Estimated by a model fitted to DFT

At the ML-estimated r2SCAN+rVV10 level, a cubic ScPdSb(100)/cubic Ge(100) junction shows a work of separation of 1.6 J m-2.

At the ML-estimated r2SCAN+rVV10 level, a cubic SrMg(100)/tetragonal TiAlN2(110) [rock salt (100)] junction shows a work of separation of 1.27 J m-2.